Estimated by a model fitted to DFT

| Formula | Symmetry | Case | Theory | Remark | Result |
|---|---|---|---|---|---|
| bromellite (beryllia) | - | fluorine-for-oxygen substitution next to a magnesium-for-beryllium substitution | surrogate DFT-HSE06 | shallow levels aren't counted | E(1-/3-) - E<sub>VBM</sub> 8.84 eV |
| monoclinic hafnia | No. 14 | lithium-for-hafnium substitution next to a silicon-for-oxygen substitution | ML-predicted DFT-HSE06 | shallow levels aren't counted | E(1+/1-) - E<sub>VBM</sub> 3.48 eV |
| wurtzite gallium(III) nitride | No. 186 | manganese-for-gallium substitution next to a zinc-for-gallium substitution | ML-predicted DFT-HSE06 | - | binding energy E<sub>b</sub> for neutral defects (> 0 is attractive) 1.19 eV |
| anatase titania | - | hafnium-for-titanium substitution next to a hydrogen interstitial | estimated DFT-HSE06 | - | binding energy E<sub>b</sub> for Hf<sub>Ti</sub><sup>0</sup> + H<sub>i</sub><sup>1+</sup> -> (Hf<sub>Ti</sub>–H<sub>i</sub>)<sup>1+</sup> (> 0 is attractive) -0.09 eV |
| monoclinic ZrO2 | P21/c | Mo on Zr's site next to a vacancy of O | estimated DFT-HSE06 | - | binding energy E<sub>b</sub> for Mo<sub>Zr</sub><sup>1-</sup> + V<sub>O</sub><sup>1-</sup> + e⁻ -> (Mo<sub>Zr</sub>–V<sub>O</sub>)<sup>3-</sup> (> 0 is attractive) 1.23 eV |
| sapphire (aluminum oxide) | - | calcium-for-aluminum substitution next to an antimony-for-aluminum substitution | surrogate DFT-HSE06 | - | binding energy E<sub>b</sub> for Ca<sub>Al</sub><sup>0</sup> + Sb<sub>Al</sub><sup>2+</sup> -> (Ca<sub>Al</sub>–Sb<sub>Al</sub>)<sup>2+</sup> (> 0 is attractive) 0.46 eV |
| CoSi<sub>2</sub> (cobalt disilicide) | No. 225 | migration of the helium interstitial, fluorite-type | ML-predicted DFT-r2SCAN | - | migration barrier 0.52 eV |
| α-stannous oxide | - | beryllium-for-tin substitution next to a sulfur-for-oxygen substitution | estimated DFT-HSE06 | - | binding energy E<sub>b</sub> for Be<sub>Sn</sub><sup>1-</sup> + S<sub>O</sub><sup>0</sup> -> (Be<sub>Sn</sub>–S<sub>O</sub>)<sup>1-</sup> (> 0 is attractive) 0.44 eV |
| Cu<sub>2</sub>O (copper(I) oxide) | No. 224 | strontium-for-copper substitution next to a zinc-for-copper substitution | estimated DFT-HSE06 | shallow levels aren't counted | E(2+/1+) - E<sub>VBM</sub> 1.13 eV |
| diamond (carbon) | - | nitrogen substitutional next to a fluorine interstitial | ML-estimated DFT-HSE06 | shallow levels aren't counted | E<sub>CBM</sub> - E(1-/2-) 0.09 eV |
| β-gallium(III) oxide | No. 12 | nitrogen interstitial next to an oxygen self-interstitial | ML-estimated DFT-HSE06 | shallow levels aren't counted | E<sub>CBM</sub> - E(1-/3-) 0.46 eV |
| alpha-quartz silicon dioxide | No. 154 | hafnium-for-silicon substitution next to a chromium interstitial | estimated DFT-HSE06 | - | binding energy E<sub>b</sub> for E<sub>F</sub> at the CBM (> 0 is attractive) 0.96 eV |
| wurtzite zinc(II) oxide | No. 186 | lithium-for-zinc substitution next to a zirconium-for-zinc substitution | surrogate DFT-HSE06 | - | binding energy E<sub>b</sub> for Li<sub>Zn</sub><sup>1-</sup> + Zr<sub>Zn</sub><sup>2+</sup> -> (Li<sub>Zn</sub>–Zr<sub>Zn</sub>)<sup>1+</sup> (> 0 is attractive) 1.11 eV |
| zinc-blende InP | F-43m | As on In's site next to a vacancy of In | ML-estimated DFT-HSE06 | - | binding energy E<sub>b</sub> for E<sub>F</sub> at the VBM (> 0 is attractive) 0.39 eV |
| zinc-blende gallium(III) arsenide | No. 216 | silicon-for-gallium substitution next to a carbon interstitial | ML-estimated DFT-HSE06 | - | binding energy E<sub>b</sub> for Si<sub>Ga</sub><sup>1+</sup> + C<sub>i</sub><sup>0</sup> -> (Si<sub>Ga</sub>–C<sub>i</sub>)<sup>1+</sup> (> 0 is attractive) 0.48 eV |
| rock-salt magnesia | - | selenium-for-oxygen substitution next to a vanadium interstitial | ML-estimated DFT-HSE06 | - | binding energy E<sub>b</sub> for Se<sub>O</sub><sup>0</sup> + vanadium<sub>i</sub><sup>1+</sup> -> (Se<sub>O</sub>–vanadium<sub>i</sub>)<sup>1+</sup> (> 0 is attractive) 0.44 eV |